# Predictions of a model fitted to DFT for possibly hypothetical materials

amorphous Al0.5Ti0.5O1.5N0.17 on GaN; ML-r2SCAN with hybrid band edges (remark: a learned potential made the glass; this method failed a lab check); conduction band offset (CBO, Al0.5Ti0.5O1.5N0.17 minus GaN): 1.0 eV
bismuth telluride(100) surface (Pnma); ML-r2SCAN+rVV10; E_vac − E_VBM: 5.2 eV
K3NbSe4 (Pnma), W_Nb; ML-DD-RSH-CAM (remark: further charges may be stable); (0/-) CTL above the VBM: 2.8 eV
Nb2TeMo2O14 (Pca21); ML-r2SCAN+rVV10; estimated bandgap energy: 2.1 eV